CdB2Co2CeO8 (P4/nbm, tetragonal), (100) surface plane
functional: ML-r2SCAN
ionization energy: 5.16 eV

YPt (Pm-3m), neutral Y vacancy, Y-rich
functional: ML-r2SCAN
formation energy: 2.76 eV